# A fitted model's guesses (not calculations)

Calculations on YCo3C4 in Pm, #6 with ML-r2SCAN+rVV10 yield a plasma frequency of 1.87 eV. Calculations on Zn5Ga2Al2 in Imma, #74 with ML-r2SCAN, from the Fermi surface yield a mean free-carrier plasma frequency ωpl of 7.72 eV. Calculations on FePt2Ge4 in R-3m, #166 with ML-DFT (r2SCAN) yield a plasma frequency of 3.92 eV. Calculations on Th2IrCd in Cmcm, #63 with ML-DFT (r2SCAN) yield a plasma frequency of 3.52 eV. Calculations on YRu4Ge2 in P42/mnm with ML-DFT (r2SCAN) yield a plasma frequency of 3.29 eV. Calculations on Sc2VZn in P4/mmm, #123 with ML-DFT (r2SCAN) yield a plasma frequency of 2.60 eV. Calculations on TiSi3Ni8B6 in P6/mmm, #191 with ML-DFT (r2SCAN) yield a plasma frequency of 3.57 eV. With ML-DFT (r2SCAN), we obtain for Ba2LaNi2 in Immm, #71 a plasma frequency of 2.73 eV. With ML-DFT (r2SCAN), we obtain for Ag2CoSe4 in C2/m, #12 a plasma frequency of 3.12 eV. Calculations on WIr2Pd in Pmmn with ML-DFT (r2SCAN) yield a plasma frequency of 4.22 eV. Calculations on Pu2Ti17 in R-3m, #166 with ML-DFT (r2SCAN) yield a plasma frequency of 1.62 eV. Calculations on Pd8Zn2In in C2/m, #12 with ML-DFT (r2SCAN) yield a plasma frequency of 4.61 eV. With ML-DFT (r2SCAN), we obtain for Ta3Co7Rh6 in P4/n, #85 a plasma frequency of 3.01 eV. With ML-DFT (r2SCAN), we obtain for HfZr4Zn3Ag in R3m, #160 a plasma frequency of 2.49 eV. Calculations on La8Y2Co2Bi5Se6 in P2/c with ML-r2SCAN+rVV10 yield a plasma frequency of 1.45 eV. Calculations on ScTaGe4 in Amm2 with ML-DFT (r2SCAN) yield a plasma frequency of 3.34 eV.